We used a machine-learned model to estimate what the named method would give for every value below; these are not calculations or measurements. Some random noise has been added.

Result for an interstitial Na atom at the amorphous Zr0.7La0.3O1.85/Si(001) interface (remark: an idealized interface; a learned potential made the glass), ML-r2SCAN level, bulk-to-interface transfer energy (dopant energy at the best interface site minus that in the semiconductor): -2.66 eV.
Entry for the first-neighbour pair formed by a vacancy on the Zn sublattice and one Pd atom in an interstitial position in ZnSe (F-43m): ML-HSE06 association energy (energy released on pairing, with all species neutral) = 3.4 eV.
Our ML-HSE06 estimate of the binding energy (energy released when two neutral defects form a neutral pair) for SiGe, ordered as zinc blende (the real alloy is random) with a single Sr atom replacing Ge sitting right next to Nb at an interstitial site is 2.10 eV.
Here the bulk-to-interface transfer energy (dopant energy at the best interface site minus that in the semiconductor) for the Yb/Ge(110) interface with one S atom in an interstitial position (remark: an idealized interface) is given by ML-r2SCAN as -4.04 eV.
According to ML-r2SCAN, the interfacial segregation energy for Pt at an interstitial site at the Si(001) face beneath a layer of Li (remark: an idealized interface) equals -2.6 eV.
Evaluating the interstitial trapping energy (energy before capture minus energy after, neutral charge states throughout) for the Zr interstitial added to a vacancy with four S on neighbouring lattice sites in Ge (Fd-3m) with ML-HSE06 gives 2.96 eV.
Our ML-r2SCAN+rVV10 estimate of the interfacial work of separation (both surfaces relaxed, impurity retained by the one that binds it more strongly) for Ag(111)/Zr-ended orthorhombic perovskite-type CaZrO3(010) with 11.4 Cl atoms per square nanometre between film and substrate (remark: this method failed a lab check: a work of adhesion's change between two substrates) is 1.0 J/m².
ML-HSE06 puts the defect-pair binding energy (all species neutral, positive for attraction) for Sb on the As sublattice paired with the Ru interstitial at nearest-neighbour distance in zinc-blende BAs at about 0.5 eV.
The ML-r2SCAN number for the segregation energy (energy change on moving the dopant from inside the semiconductor to its most stable interface site) of interstitial Ti located at the Si(111)/TiAl3 boundary (remark: an idealized interface) is -1.6 eV.
Here the interfacial dopant segregation energy for one Sc atom in an interstitial position at the boundary between SiGe(001) and a film of NbSi2 (remark: an idealized interface) is given by ML-r2SCAN as -2.1 eV.
For Br occupying one C site paired with Pd at an interstitial site at nearest-neighbour distance in C, the ML-HSE06 defect binding energy (pair and separate parts all uncharged, positive means bound) is 1.3 eV.
Our ML-r2SCAN estimate of the interfacial work of separation for Pt(111) deposited over B at 1/4 monolayer coverage on Ti-ended 211 MAX-type Ti2AlC(0001) (remark: not checked against measurements) is about 5.3 J/m².
